Output of a DFT surrogate for known or invented materials (not simulated directly):

## ScZnAgAu [F-43m]
ML-r²SCAN results
lowest plasmon frequency: 11.7 eV

## Ag3 Sc2 [C2/m]
ML-r²SCAN results
lowest plasmon frequency: 10.5 eV

## Mg4 Pd1 Sn2 Zn1 [P6mm]
ML-r²SCAN results
lowest plasmon frequency: 12.7 eV

## Ba2 Ge1 Si1 Zn2 [P-6m2]
ML-r²SCAN results
lowest plasmon frequency: 10.8 eV

## Al1 Au2 Ge1 Se4 [I222]
ML-r2SCAN+rVV10 results
lowest plasmon frequency: 13.3 eV

## Sc2Ga5Sb [Pbam]
ML-r²SCAN results
lowest plasmon frequency: 14.5 eV

## As4 Hf2 Mg1 Mn1 [P4/nmm]
ML-r²SCAN results
lowest plasmon frequency: 18.7 eV

## Ag3 Co1 La3 [Imm2]
ML-r²SCAN results
lowest plasmon frequency: 10.6 eV